Learned estimates of DFT results for real and hypothetical materials

NaIn(BF4)2 [P-3]; ML-HSE06 hybrid DFT; estimated electronic band gap: 6.1 eV
amorphous Hf48Mo28Al24 oxide; ML-r2SCAN+rVV10 (remark: a learned potential made the glass); ΔE_form: -3.2 eV atom⁻¹
CdS [F-43m], F_S, optimal growth conditions for forming the defect; ML-r2SCAN+rVV10 with HSE06 band edges (remark: further charges may be stable); ΔH_f (E_F = E_VBM + E_g/2): 0.5 eV
Ag2BaS2(0001) (P-3m1) deposited on MgAl2O4(110) (Fd-3m); ML-r2SCAN+rVV10 with HSE06 band edges; valence band offset ΔE_v (positive if lower in MgAl2O4): 2.3 eV
Rb4Mg3HBr8F [P2/m]; ML-r2SCAN+rVV10; hole effective mass: 4 m₀
(1 0 3)-oriented PtPd2Mg3 surface [P4/mmm]; ML-r2SCAN meta-GGA; work function: 4.2 eV
CsLuZnS3 [Cmcm], single Lu ↔ Zn site swap, charge: 0; ML-r2SCAN meta-GGA; energy cost of swapping two nearby atoms: 2.5 eV
glassy Co0.64Ni0.29Ga0.07; ML-r2SCAN meta-GGA (remark: a learned potential made the glass; the modulus is about 15% above a fully relaxed glass's); modulus of elasticity: 143 GPa
SrBi2Ta2O9(100) (Cmc2_1) covered by Mg(0001) (P6_3/mmc); ML-r2SCAN+rVV10 (remark: this method failed a lab check); work of separation: 2.6 J/m²
As0.53Te0.27Ge0.2 glass; ML-r2SCAN+rVV10 (remark: a learned potential made the glass); ΔE_form: 0.1 eV atom⁻¹
Sr3MgSiN4 [Pnna]; ML-r2SCAN meta-GGA; hole effective mass: 2.1 m₀
monolayer TiS3 on Nb(110); ML-r2SCAN+rVV10 with HSE06 band edges (remark: this method failed a lab check); electron barrier height: -0.1 eV
ScAg4 on N-terminated diamond(001); ML-r2SCAN with HSE06 band edges (remark: this method failed a lab check); electron barrier height: 3.4 eV
(10-11)-oriented GaBeB surface [P6_3/mmc]; ML-r2SCAN meta-GGA; work function: 4.3 eV
O-terminated diamond(110) covered by TaSi2; ML-r2SCAN meta-GGA; energy per unit interface area: -1.4 J/m²
Al0.49Ta0.27Si0.24O1.89 glass; ML-HSE06 hybrid DFT (remark: a learned potential made the glass); estimated band gap E_g including band-tail states: 5.0 eV
IrPt3As2 [P-4m2]; ML-DFT (PBEsol); estimated electronic band gap: 0.0 eV
NdNiPt2S6 [P-4m2]; ML-r2SCAN meta-GGA (remark: 4f levels left out); estimated electronic band gap: 0.0 eV
(1 0 0)-oriented LuAgSb2 surface [P4/nmm]; ML-DFT (PBEsol); γ_surf: 0.9 J/m²
a-ZrO2 covered by Rh3V; ML-r2SCAN meta-GGA (remark: a learned potential made the glass; this method failed a lab check); metal gate effective work function: 4.5 eV
Ga5Co5Cu5Ni2Pt3 [P1]; ML-r2SCAN meta-GGA; B_0: 181 GPa
amorphous Co45Fe23B29Nb3; ML-r2SCAN meta-GGA (remark: a learned potential made the glass); density (d): 7.8 g/cm3
TiIr8 [I4/mmm]; ML-r2SCAN meta-GGA; unscreened plasma frequency: 5.6 eV
ZrTa11Ge24 [C222]; ML-r2SCAN meta-GGA; elastic shear modulus: 117 GPa